AgPtPS2 (space group Cmc21), Ag migration by the vacancy mechanism, charge: 1, path: the easiest / ML-r2SCAN on a learned potential's paths / E_m: 0.44 eV
La6NiCu (space group P-31c), La migration by the vacancy mechanism, path: the easiest / ML-r2SCAN on a learned potential's paths / E_m: 0.41 eV
Y₄C₂Se (space group R-3m), Y diffusion via vacancies, path: the easiest / ML-r2SCAN on a learned potential's paths / E_m: 1.60 eV
YMgC₁₀ (space group P3m1), Y diffusion via vacancies, ion charge: 3, path: the easiest / ML-HSE06 on a learned potential's paths / E_m: 1.81 eV
Sn₂GeS₄ (space group P2₁/m), Sn diffusion via vacancies, ion charge: 2, path: the easiest / ML-HSE06 on a learned potential's paths / E_m: 0.92 eV
D88 pentatitanium trisilicide, Ti diffusion via vacancies, path: the easiest / ML-r2SCAN on a learned potential's paths / E_m: 1.58 eV
magnesium hafnate (MgHfO₃) (space group R3c), Mg hopping between interstitial positions, ion charge: 2, path: the easiest / ML-r2SCAN on a learned potential's paths / E_m: 2.18 eV
Rb₆PtTe₂ (space group Immm), Rb diffusion via vacancies, path: the easiest / ML-r2SCAN on a learned potential's paths / E_m: 0.33 eV